Surrogate-model predictions

crystal  symmetry  case  functional  remark  result
monoclinic HfO2  P21/c  interstitial H next to interstitial vanadium (V, which isn't a vacancy)  ML-predicted HSE  -  E_bind for (Hᵢ–vanadiumᵢ)× formed from Hᵢ′ + vanadiumᵢ• (positive = bound) 1.07 eV
wurtzite GaN  -  Hᵢ-Liᵢ  estimated HSE  -  E_bind for E_F at the VBM (positive = bound) -0.23 eV
corundum (Al₂O₃)  -  As_O-Ba_Al  ML-predicted HSE  -  E_bind for (As_O–Ba_Al)′′ formed from As_O′ + Ba_Al′ (positive = bound) -0.14 eV
wurtzite AlN  P6₃mc  Mn_Al-W_Al  surrogate HSE  -  E_bind for E_F at the VBM (positive = bound) -1.93 eV
zinc blende AsB  -  interstitial Cr diffusion, q=+1  ML-predicted HSE  -  migration barrier 2 eV
cubic diamond (C)  -  As_C-Crᵢ  ML-predicted HSE  -  E_bind for E_F at the VBM (positive = bound) -1.64 eV
α-quartz GeO₂  -  V_O-mediated Te_O diffusion, q=+2  ML-r²SCAN  -  migration barrier 3.09 eV
rhombohedral LaAlO3  R-3c  Ga on Al's site next to Mo on La's site  ML-HSE  shallow levels aren't counted  (-1/-2) thermodynamic transition level above the valence band edge 4.97 eV
Pt  Fm-3m  In migration by the vacancy mechanism, fcc, on Pt's site, paired with a vacancy of Pt  ML-predicted r²SCAN  -  migration barrier 1.62 eV
cubic In₂O₃  -  B_In-Ga_In  ML-HSE  -  E_bind for (B_In–Ga_In)× formed from B_In× + Ga_In× (positive = bound) 0.03 eV
bulk 2H-Se₂W  -  interstitial Br diffusion, q=+1  ML-estimated HSE  -  migration barrier 0.9 eV
rutile O₂Sn  P4₂/mnm  Ba_Sn-V_O  surrogate HSE  -  E_bind for (Ba_Sn–V_O)× formed from Ba_Sn′′ + V_O•• (positive = bound) 2.8 eV
monoclinic ZrO2  P21/c  Mo on Zr's site next to Nb on Zr's site  ML-estimated HSE  -  E_bind for neutral pair from neutral constituents (positive = bound) 0.08 eV
ordered zinc blende Si₀.₅Ge₀.₅  -  interstitial Mn diffusion, q=+2  ML-predicted r²SCAN  -  migration barrier 0.73 eV
sphalerite SeZn  -  Hᵢ-Kᵢ  estimated HSE  -  E_bind for (Hᵢ–Kᵢ)× formed from Hᵢ′ + Kᵢ• (positive = bound) 0.72 eV
ordered crystalline GaInO₄Zn  -  interstitial Y diffusion, q=+3  estimated r²SCAN  -  migration barrier 1.53 eV
4H-CSi  P6₃mc  Be_Si-Feᵢ  ML-HSE  -  E_bind for (Be_Si–Feᵢ)× formed from Be_Si′ + Feᵢ• (positive = bound) 2.56 eV
2H-MoS₂  P6₃/mmc  Ga_Mo-Se_S  surrogate HSE  -  E_bind for (Ga_Mo–Se_S)′ formed from Ga_Mo′ + Se_S× (positive = bound) 0.05 eV
ceria (CeO₂)  Fm-3m  La_Ce-Niᵢ  surrogate HSE  shallow levels aren't counted  (+1/0) thermodynamic transition level above the valence band edge 2.24 eV
bixbyite O₃Y₂  -  interstitial W diffusion, q=0  ML-HSE  -  migration barrier 2 eV
β-Ga₂O₃  -  F_O-Y_Ga  ML-HSE  -  E_bind for neutral pair from neutral constituents (positive = bound) 0.16 eV
monoclinic ordered Hf₀.₅Zr₀.₅O₂  Pc  K_Hf-Liᵢ, alloy in an ordered configuration  surrogate HSE  -  E_bind for (K_Hf–Liᵢ)• formed from K_Hf× + Liᵢ• (positive = bound) 0.39 eV
alpha-Ge  -  Mg_Ge-V_Ge  ML-HSE  -  E_bind for (Mg_Ge–V_Ge)′′′ formed from Mg_Ge′′ + V_Ge′ (positive = bound) 0.97 eV
rutile O₂Ti  P4₂/mnm  C_O-Y_Ti  ML-HSE  -  E_bind for Fermi level at the host's own trapped hole's level (positive = bound) 0.26 eV